Crystal; Symmetry; Theory; Heat of formation [eV/atom]
barium lead carbide (BaPbC); Cmcm; ML-LDA; -0.39
Au-Ga compound AuGa₂; Cmcm; ML-r²SCAN; -0.12